According to ML-r²SCAN+rVV10, Sn(100) on Li3PO4(010) (lithiophosphate structure) (remark: this method failed a lab check) has a work of interfacial separation per unit area of 0.34 J/m². At the ML-r²SCAN+rVV10 level, the rutile-structured OsO2(110)–Fe(110) interface (remark: this method failed a lab check) shows a work of interfacial separation per unit area of 3.38 J/m². At the ML-r²SCAN+rVV10 level, the rock salt-structured TiN(001)–Cu(001) interface (remark: this method failed a lab check) shows a work of interfacial separation per unit area of 1.93 J/m². According to ML-r²SCAN+rVV10, the ZrO2(100) (polar orthorhombic hafnia type)–AgMg(110) interface (remark: this method failed a lab check) has a work of interfacial separation per unit area of 1.23 J/m². At the ML-r²SCAN+rVV10 level, Ru(0001) on Mg-ended MgB2(0001) (aluminium diboride structure) (remark: this method failed a lab check) shows a work of interfacial separation per unit area of 3.73 J/m². According to ML-r²SCAN+rVV10, the ruthenium diboride-structured OsB2(110)–Cu3Au(111) interface (remark: this method failed a lab check) has a work of interfacial separation per unit area of 3.14 J/m². According to ML-r²SCAN+rVV10, the calcium hexaboride-structured LaB6(111)–Pd(001) interface (remark: this method failed a lab check) has a work of interfacial separation per unit area of 3.21 J/m². At the ML-r²SCAN+rVV10 level, the W5Si3-structured W5Si3(101)–Ru(0001) interface (remark: this method failed a lab check) shows a work of interfacial separation per unit area of 4.98 J/m². At the ML-r²SCAN+rVV10 level, CuZn(110) on Si-ended La2SiO5(010) (X1 oxyorthosilicate structure) (remark: this method failed a lab check) shows a work of interfacial separation per unit area of 0.76 J/m². According to ML-r²SCAN+rVV10, Be(0001) on MgWO4(−111) (wolframite structure) (remark: this method failed a lab check) has a work of interfacial separation per unit area of 0.79 J/m². According to ML-r²SCAN+rVV10, Sn(100) on B2O3(01−11) (trigonal boria structure) (remark: this method failed a lab check) has a work of interfacial separation per unit area of 0.23 J/m². At the ML-r²SCAN+rVV10 level, the δ-MoN-structured MoN(10−10)–Ca(111) interface (remark: this method failed a lab check) shows a work of interfacial separation per unit area of 2.24 J/m². At the ML-r²SCAN+rVV10 level, the TiSi-terminated Mn5Si3-structured Ti5Si3(10−11)–Sb(0001) interface (remark: this method failed a lab check) shows a work of interfacial separation per unit area of 1.64 J/m². At the ML-r²SCAN+rVV10 level, the Mo-terminated rhombohedral MoB2-structured MoB2(0001)–K(110) interface (remark: this method failed a lab check) shows a work of interfacial separation per unit area of 1.16 J/m². According to ML-r²SCAN+rVV10, the zircon-structured YVO4(110)–Ta(110) interface (remark: this method failed a lab check) has a work of interfacial separation per unit area of 2.11 J/m². At the ML-r²SCAN+rVV10 level, CuPd(110) on Ta2B(101) (CuAl2 structure) (remark: this method failed a lab check) shows a work of interfacial separation per unit area of 4.39 J/m². According to ML-r²SCAN+rVV10, CoAl(110) on Nb2O5(110) (B-type pentoxide structure) (remark: this method failed a lab check) has a work of interfacial separation per unit area of 1.22 J/m². According to ML-r²SCAN+rVV10, the N-terminated TaN(0001) (tungsten carbide type)–Nb(110) interface (remark: this method failed a lab check) has a work of interfacial separation per unit area of 6.29 J/m². According to ML-r²SCAN+rVV10, the TiSi2(111) (C49 type)–Pt3Sn(111) interface (remark: this method failed a lab check) has a work of interfacial separation per unit area of 3.06 J/m². According to ML-r²SCAN+rVV10, the Al2O3(01−12) (corundum type)–Mg(0001) interface (remark: this method failed a lab check) has a work of interfacial separation per unit area of 0.94 J/m². According to ML-r²SCAN+rVV10, the anti-anatase-structured Mo2N(101)–CuAu(101) interface (remark: this method failed a lab check) has a work of interfacial separation per unit area of 2.64 J/m². At the ML-r²SCAN+rVV10 level, the anti-rutile-structured Ti2N(111)–Cu(001) interface (remark: this method failed a lab check) shows a work of interfacial separation per unit area of 2.86 J/m². According to ML-r²SCAN+rVV10, Bi(0001) on PtCoO2(01−12) (delafossite structure) (remark: this method failed a lab check) has a work of interfacial separation per unit area of 0.93 J/m². According to ML-r²SCAN+rVV10, Au(111) on LaPO4(001) (monazite structure) (remark: this method failed a lab check) has a work of interfacial separation per unit area of 0.55 J/m². At the ML-r²SCAN+rVV10 level, the rock salt-structured LiF(110)–Cr(110) interface (remark: this method failed a lab check) shows a work of interfacial separation per unit area of 0.75 J/m². According to ML-r²SCAN+rVV10, the HfO2(111) (baddeleyite type)–Cu3Au(111) interface (remark: this method failed a lab check) has a work of interfacial separation per unit area of 0.90 J/m². At the ML-r²SCAN+rVV10 level, the zircon-structured YVO4(100)–Cu3Au(111) interface (remark: this method failed a lab check) shows a work of interfacial separation per unit area of 0.67 J/m². At the ML-r²SCAN+rVV10 level, NiAl(110) on Li2SiO3(100) (lithium metasilicate structure) (remark: this method failed a lab check) shows a work of interfacial separation per unit area of 0.50 J/m². According to ML-r²SCAN+rVV10, the rhombohedral perovskite-structured LaAlO3(10−14)–V(110) interface (remark: this method failed a lab check) has a work of interfacial separation per unit area of 2.37 J/m². At the ML-r²SCAN+rVV10 level, the rock salt-structured CaO(110)–Pt(001) interface (remark: this method failed a lab check) shows a work of interfacial separation per unit area of 2.04 J/m². At the ML-r²SCAN+rVV10 level, the molybdenum disilicide-structured WSi2(110)–Pt3Sn(111) interface (remark: this method failed a lab check) shows a work of interfacial separation per unit area of 3.58 J/m². According to ML-r²SCAN+rVV10, the ZrO2(210) (polar orthorhombic hafnia type)–Os(0001) interface (remark: this method failed a lab check) has a work of interfacial separation per unit area of 1.50 J/m².